ML-DFT-HSE06 predicts that tetragonal Ba3Tc2O7 (space group I4/mmm) has a Δn of 0.08.

ML-DFT-HSE06 predicts that triclinic TlMn(CO3)F (space group P-1) has a Δn of 0.16.

ML-DFT-HSE06 gives tetragonal ordered SrTe0.2Se0.8 (space group I4/m) a Δn of 0.00.

ML-r2SCAN, of the electrons alone, at long wavelengths predicts that monoclinic LiCdAlTe3 (space group Cm) has a Δn of 0.05.

ML-r2SCAN+U and HSE06 predicts that Sr2Pu3Cr3HgO18 (space group P3) has a Δn of 0.28.

ML-DFT-HSE06 predicts that orthorhombic KNa2Cd2Br7 (space group Amm2) has a Δn of 0.03.

ML-DFT-HSE06 gives triclinic C24H32Br2N4O6 (space group P-1) a Δn of 0.27.

ML-r2SCAN and r2SCAN+rVV10 predicts that monoclinic Ge13PbSe5O9 (space group P21/c) has a Δn of 0.26.

ML-DFT-r2SCAN predicts that tetragonal Sr3CoCu2GeP3S16 (space group I-4) has a Δn of 0.16.

ML-DFT-r2SCAN predicts that triclinic Bi3NbO7 (space group P-1) has a Δn of 0.07.

ML-DFT-HSE06 predicts that monoclinic Y2VInWO10 (space group Cc) has a Δn of 0.08.

ML-DFT-HSE06 predicts that hexagonal Ra7Cl2F12 (space group P-6) has a Δn of 0.01.

ML-DFT-HSE06 predicts that tetragonal CaBeO2 (space group I-42d) has a Δn of 0.03.

ML-DFT-HSE06 predicts that monoclinic ordered BeIn0.4Ga0.6AgTe3 (space group Cm) has a Δn of 0.05.

ML-DFT-HSE06 gives cubic Rb2NaTlF6 (space group Fm-3m) a Δn of 0.00.

ML-DFT-r2SCAN gives trigonal ordered Ba0.5Ca0.5CO3 (space group P321) a Δn of 0.14.

ML-HSE06, of the electrons alone, at long wavelengths predicts that monoclinic In6Ag2BiTe7As5 (space group Cm) has a Δn of 0.17.

ML-HSE06, of the electrons alone, at long wavelengths predicts that tetragonal LaVO4 (lanthanum vanadate) (space group I41/amd) has a Δn of 0.19.

ML-DFT-r2SCAN gives Sb2Pt3Se8 (space group Pnn2) a Δn of 0.66.

ML-DFT-HSE06 gives monoclinic BaGa2SiS6 (space group P2/m) a Δn of 0.08.

ML-DFT-HSE06 gives orthorhombic AgInSeS (space group I212121) a Δn of 0.02.

ML-r2SCAN and r2SCAN+rVV10 gives monoclinic HfNiPdF12 (space group Pm) a Δn of 0.12.

ML-DFT-r2SCAN gives orthorhombic SrMgH4 (space group Cmc21) a Δn of 0.04.

ML-DFT-HSE06 gives rhombohedral YBi3O6 (space group R-3) a Δn of 0.08.

ML-r2SCAN and r2SCAN+rVV10 gives Ag3PAu3F20 (space group Pnma) a Δn of 0.59.

ML-r2SCAN and r2SCAN+rVV10 predicts that monoclinic ordered GdAgTe1.5Se0.5 (space group Cm) has a Δn of 0.14.

ML-DFT-HSE06 gives orthorhombic Sr2PbTe3 (space group Pnna) a Δn of 0.31.

ML-r2SCAN, of the electrons alone, at long wavelengths gives monoclinic Sr2Y2O5 (space group Cm) a Δn of 0.03.

ML-r2SCAN+U+rVV10 and HSE06 gives monoclinic CdRe2O8 (cadmium perrhenate) (space group C2/m) a Δn of 0.05.

ML-DFT-HSE06 predicts that monoclinic GeScBiSe4 (space group P21) has a Δn of 0.40.

ML-DFT-r2SCAN predicts that trigonal GdF3 (gadolinium fluoride) (space group P-3c1) has a Δn of 0.02.

ML-r2SCANh, of the electrons alone, at long wavelengths predicts that monoclinic ordered AgGaSe1.5S0.5 (space group C2) has a Δn of 0.06.